Neural-network predictions (not simulated directly)

| Compound | Symmetry | Theory | K/G |
|---|---|---|---|
| CaPdAgSi2 | #119 | ML-r²SCAN | 2.2 |
| Pt2NbGa | #123 | ML-r²SCAN | 3.0 |
| BiCI | #12 | ML-r2SCAN+rVV10 | 1.9 |
| MoNi4P | #189 | ML-r²SCAN | 3.0 |
| CeTl | Pm-3m | ML-r²SCAN | 2.3 |
| SrMnGe | P4/nmm | ML-r2SCAN+rVV10 | 1.3 |
| MgSc4TcSn5 | #63 | ML-r²SCAN | 1.8 |
| Sr3BiRhO6 | #167 | ML-r²SCAN | 2.0 |
| La3In | #63 | ML-r²SCAN | 2.3 |
| spinel MnIn2O4 | - | ML-r2SCAN+U | 2.8 |
| NdPd3S4 | Pm-3n | ML-r²SCAN | 3.3 |
| LaScZn2Ga2 | #164 | ML-r²SCAN | 1.3 |
| RhAu2Zn5 | I4/mmm | ML-r²SCAN | 3.3 |
| PdAu4 | #87 | ML-r²SCAN | 5.7 |
| Ba6Si2O | P21/c | ML-r²SCAN | 1.7 |
| OsC4O4P2 | #15 | ML-r2SCAN+rVV10 | 2.0 |
| Co6Zn5Al | #71 | ML-r²SCAN | 1.8 |
| La2V3Zn3Cu7NiP2 | #187 | ML-r²SCAN | 2.1 |
| YMgPdGa | F-43m | ML-r²SCAN | 3.3 |
| MgPd5P | #123 | ML-r²SCAN | 2.6 |
| V2MoAs | R-3m | ML-r²SCAN | 2.1 |
| Ga2ZrZn3 | #123 | ML-r²SCAN | 1.8 |
| C7H5CuN6S | #14 | ML-r²SCAN | 2.5 |
| Sr4Ni3In | #123 | ML-r²SCAN | 2.0 |
| TiHg2Pd8Au | #72 | ML-r²SCAN | 3.5 |
| Sr3La2Rh4FeO15 | #1 | ML-r2SCAN+U | 2.5 |
| Hf3Au2Ge4 | #12 | ML-r²SCAN | 3.3 |
| Ca2Ni6GeP | #166 | ML-r²SCAN | 2.6 |
| ZrCoPt2 | Pmmn | ML-r²SCAN | 2.5 |
| Bi2Mn2ScO4In2 | I4/mmm | ML-r2SCAN+rVV10 | 2.2 |
| Na5Er4Si4O16F | #82 | ML-r²SCAN | 2.1 |
| BaAg2HfS4 | #23 | ML-r2SCAN+rVV10 | 3.1 |